Calculated results with some random noise added

With approximate HSE06, we obtain for Si on Al's site next to Zr on Al's site in α-Al2O3 [R-3c] a pairing energy (energy released on pairing) for neutral pair from neutral constituents of 2.82 eV.
Calculations on substitutional P on the Ge site complexed with an interstitial H atom in alpha-quartz germanium dioxide [P3121] with approximate HSE06 (remark: the host may rearrange around P_Ge–H_i(0)) yield a pairing energy (energy released on pairing) for neutral pair from neutral constituents of 2.39 eV.